Surrogate-model predictions

| formula | theory | remark | work of separation [J/m²] |
|---|---|---|---|
| film of Ac(111) on SmRh(110) | surrogate r²SCAN+rVV10 | - | 2.2 |
| film of ScAl₃(100) on TiW(100) [bcc (100)] | surrogate r²SCAN+rVV10 | - | 3.2 |
| film of V₃Si(100) on LaSb(100) | surrogate r²SCAN+rVV10 | - | 2.55 |
| film of TiAl₃(101) on Rb₂S₃(110) | surrogate r²SCAN+rVV10 | this method failed a lab check: work of separation | 1.56 |
| interface between In(101) and MoB(112) | surrogate r²SCAN+rVV10 | this method has passed no lab check, and failed one on pairs that react | 2.05 |
| film of PtSn(10-11) on TiRu(111) | surrogate r²SCAN+rVV10 | - | 3.92 |
| film of IrO₂(100) on cubic ZrO₂(111) | surrogate r²SCAN+rVV10 | this method failed a lab check: work of separation | 2.73 |
| film of Fe(100) on SnS(100) | surrogate r²SCAN+rVV10 | this method failed a lab check: work of separation | 1.67 |